Compound & Symmetry & Functional & Electron band mass [mₑ] \\
\hline
Rb$_{7}$InBr$_{4}$F$_{4}$ & R3m, no. 160 & ML-r2SCAN & 1.32 \\